Estimates, from a fitted model

# ML-estimated energy gap [eV]
lanthanum yttrium hydride (La0.2Y0.8H3) = 2.4
Sr0.02TePb0.98 = 0.34
AgHS = 2.6
sodium calcium gallium arsenide (Na3Ca3GaAs4) = 1.3
rubidium cesium tin chloride (Rb1.88Cs0.12SnCl6) = 4.5
SiSO = 5.6
sodium strontium scandium chloride (Na2.7Sr0.3ScCl6) = 5.0
Cu3YGa3O9 = 2.0
Cd4Sb2Br3 = 1.9
CuI2 = 1.5
Cs3Bi0.39Sb1.61Br9 = 2.4
Ba0.95Hg0.05HCl = 4.1
rubidium thallium mercury selenide (Rb0.02Tl1.98Hg3Se4) = 1.6
Rb4AlNF4 = 4.2
Cu0.85Tl0.15AlS2 = 2.8
Ga3.68Ge0.32Se3 = 1.8